A fitted model's guesses for known or invented materials (not first-principles results):

| crystal | space group | system | theory | remark | result |
|---|---|---|---|---|---|
| monoclinic Mg2Ag2Al | C2/c | - | ML-r²SCAN | - | plasma frequency 6.09 eV |
| TiB on CdS(000-1) | - | - | ML-r²SCAN | - | interface energy 0.01 J/m² |
| amorphous P50B39Fe11 | - | - | ML-r²SCAN | a learned potential made the glass | density 4.17 g/cm³ |
| monoclinic Al11Ta5O28 | C2/m | - | ML-r²SCAN | - | estimated band gap 0.90 eV |
| rhombohedral Y8NTe3S3 | R-3m | - | ML-r2SCAN+rVV10 | - | plasma frequency 2.28 eV |
| film of LaGa2 on InGaP2(001) | - | - | ML-r²SCAN | - | interface energy -0.14 J/m² |
| Cs3VMo2(SO4)6 | P-1 | - | ML-r²SCAN | - | electronic permittivity 2.80 |
| film of Hf3Si2 on Ge(001) | - | - | ML-r2SCAN with HSE06 band edges | this method failed a lab check | electron barrier 0.50 eV |
| tetragonal Si5O4Se6 | I-4 | (112) facet | ML-r²SCAN | - | ionization potential 5.98 eV |
| monoclinic BaCo8Cu3Sb2O17 | P2_1 | - | ML-r2SCAN+U | without LO-TO splitting | highest zone-center phonon 683 cm-1 |
| trigonal Sc5TiTe4 | P-3m1 | - | ML-r²SCAN | - | shear modulus 36.4 GPa |
| Sc in the Cu matrix (T = 900 K) | - | - | ML-r²SCAN | - | free energy of segregation to grain boundaries -0.78 eV |
| As in Ru at 800 K | - | - | ML-r²SCAN | - | free energy of segregation to grain boundaries -0.93 eV |
| orthorhombic SrCaSi3 | Cmcm | (010) facet | ML-r²SCAN | - | adsorption energy of S by r2SCAN -2.02 eV |
| corundum-structured In2O3(0001)/La(111) interface | - | - | ML-r2SCAN+rVV10 with HSE06 band edges | - | electron barrier -0.74 eV |
| Sr-ended SrHfO3(010)/Al3Sc(111) interface | - | - | ML-r2SCAN+rVV10 | this method failed a lab check | work of separation 1.03 J/m² |
| crystalline Mo3WC4/a-HfO2, with 2 interfacial O atoms per nm² | - | - | ML-r²SCAN | a learned potential made the glass; this method failed a lab check | effective work function 4.87 eV |
| junction between CaZrO3 and KTaO3 on LaAl0.25Sc0.75O3(001) | - | - | an ML model of a dielectric-dependent hybrid+SOC | this method failed a lab check | electron barrier from the first layer into the second -2.10 eV |
| YZrONS | P-3m1 | at 300 K | ML-r2SCAN+U | - | isotopically pure lattice thermal conductivity 14.8 W/(m K) |
| trigonal NbWNi4 | P-3m1 | - | ML-r²SCAN | - | formation energy -0.11 eV/atom |
| amorphous Si0.88P0.12O0.884N0.784 | - | - | ML-r²SCAN | a learned potential made the glass | static dielectric constant 5.98 |
| KAl4Ga3Cu2W2O18 | Pmm2 | - | ML-r²SCAN | - | shear modulus 65 GPa |
| Fe(110) on Sc2Si2O7(110) (thortveitite structure) | - | - | ML-r2SCAN+rVV10 | this method failed a lab check | work of separation 1.24 J/m² |
| tetragonal Ni6GeAs | P4/mmm | - | ML-r2SCAN, quasi-harmonic to first order | - | mean linear thermal expansion at 300 K by r2SCAN 12.7 10⁻⁶/K |